Surrogate-model predictions

ML-estimated HSE06 run on wurtzite ZnO (P63mc), Br on the O site next to Ti on the Zn site finished: fixed-charge binding energy (q = +2) = -0.64 eV
estimated HSE06 run on 2H-WS2 (P63/mmc), nearest-neighbor pair of interstitial Li and a Ti atom occupying a W site finished: binding energy (positive if they attract) (between neutral defects) = 1.92 eV
surrogate HSE06 run on crystalline InGaZnO4, with Ga and Zn ordered in rows, complex of Ge in place of one Ga atom and Ti on the Zn site finished: complex binding energy, Ge_Ga(+1) + Ti_Zn(+2) → Ge_Ga–Ti_Zn(+3) = -0.6 eV
ML-HSE06 run on 4H-SiC, C vacancy paired with interstitial K finished: binding energy (positive if they attract) (Fermi level at mid-gap) = 0.97 eV
estimated HSE06 run on monoclinic HfO2 (P21/c), complex of interstitial Mn and an extra, interstitial O atom finished: reaction energy gain for Mn_i(+1) + O_i(-2) → Mn_i–O_i(-1) = 1.02 eV
ML-estimated HSE06 run on wurtzite GaN, extra Co atom between lattice sites with C occupying one N site as its nearest neighbour finished: binding energy in the neutral charge state = 3.29 eV
ML-HSE06 run on Si, vanadium in an interstitial position paired with vanadium in an interstitial position finished: binding energy (positive if they attract) (vanadium_i(0) + vanadium_i(0) → vanadium_i–vanadium_i(0)) = 1.5 eV
estimated HSE06 run on α-Al2O3, empty Al lattice site and the Al monovacancy side by side finished: energy lowering upon pairing, v_Al(-1) + v_Al(-1) → v_Al–v_Al(-2) = 1.07 eV
ML-estimated HSE06 run on hexagonal La2O3, Sn on the La site paired with a Cu_i interstitial finished: Fermi-level-dependent binding energy at mid-gap = 0.4 eV
ML-estimated HSE06 run on bromellite (BeO), S on O's site next to a vacancy of O finished: complex binding energy, S_O(0) + v_O(+2) → S_O–v_O(+2) = 0.75 eV
surrogate HSE06 run on tetragonal SrTiO3, nearest-neighbor pair of Zn in place of one Sr atom and Sn replacing a Sr atom finished: energy lowering upon pairing, Sn_Sr(+2) + Zn_Sr(+1) → Sn_Sr–Zn_Sr(+3) = 0.19 eV
ML-estimated HSE06 run on quartz-type GeO2, N on O's site next to interstitial Fe finished: defect-pair binding energy for N_O(-1) + Fe_i(+1) → N_O–Fe_i(0) = 1.55 eV
ML-HSE06 run on β-Si3N4, Sn substituting for Si immediately neighbouring a single Si vacancy finished: charge-conserving binding energy for Sn_Si(0) + v_Si(0) → Sn_Si–v_Si(0) = 0.92 eV
surrogate HSE06 run on h-BN, interstitial Cr adjacent to Nb occupying one B site finished: binding energy of the complex formed via Nb_B(0) + Cr_i(+1) → Nb_B–Cr_i(+1) = 1.61 eV
ML-HSE06 run on zinc-blende ZnSe, In at a site normally held by Zn and the Na interstitial on neighbouring sites finished: neutral complex dissociation energy = -0.12 eV
ML-HSE06 run on anatase (TiO2), first-neighbour pair formed by substitutional Fe on the Ti site and the Cu-on-Ti substitution finished: binding energy associated with Cu_Ti(-3) + Fe_Ti(-1) → Cu_Ti–Fe_Ti(-4) = -0.21 eV
ML-HSE06 run on alpha-quartz SiO2 (P3221), Br substituting for O next to Fe replacing a Si atom finished: neutral complex dissociation energy = 5.58 eV
surrogate HSE06 run on zinc-blende GaAs (F-43m), first-neighbour pair formed by Mn substituting for Ga and one N atom in place of a host As atom finished: binding energy at E_F = the valence band's top = 0.26 eV
ML-predicted HSE06 run on cubic Y2O3, complex of iron replacing an yttrium atom and phosphorus in place of one yttrium atom finished: complex binding energy for total charge -1 = 0.82 eV
ML-predicted HSE06 run on rock-salt MgO, one Na atom in place of a host Mg atom adjacent to the Re-on-Mg substitution finished: binding energy for E_F pinned at the valence band's top = 0.96 eV
ML-estimated HSE06 run on monoclinic ZrO2 (P21/c), nearest-neighbour pair of the W-on-Zr substitution and the La_Zr substitutional defect finished: fixed-charge binding energy for La_Zr(-1) + W_Zr(+2) → La_Zr–W_Zr(+1) = 0.67 eV
ML-HSE06 run on cubic CdTe, Zr substituting for Cd next to Zr at a Cd site finished: binding energy (positive if they attract) (Zr_Cd(+2) + Zr_Cd(+2) → Zr_Cd–Zr_Cd(+4)) = -1.04 eV
ML-HSE06 run on wurtzite AlN, Mn_Al-Se_N pair finished: fixed-charge binding energy for Mn_Al(+1) + Se_N(+1) → Mn_Al–Se_N(+2) = 0.15 eV
ML-HSE06 run on bixbyite In2O3, S on the O site paired with a Li_i interstitial finished: fixed-charge binding energy for S_O(+4) + Li_i(+1) → S_O–Li_i(+5) = -1.05 eV